Surrogate-model predictions

Fm-3m Cs2PtCl6(100) on I41/a CaWO4(001) / surrogate r2SCAN+rVV10 / work of separation 0.22 J m⁻²
rutile IrO₂(110) on orthorhombic LiC(011) / surrogate r2SCAN+rVV10 (remark: this method failed a lab check: work of separation) / work of separation 1.97 J m⁻²
Immm K2PtS2(011) on Fm-3m NiO(100) / surrogate r2SCAN+rVV10 / work of separation 0.58 J m⁻²
tetragonal TaP(101) on cubic Fe(100) / surrogate r2SCAN+rVV10 / work of separation 4.11 J m⁻²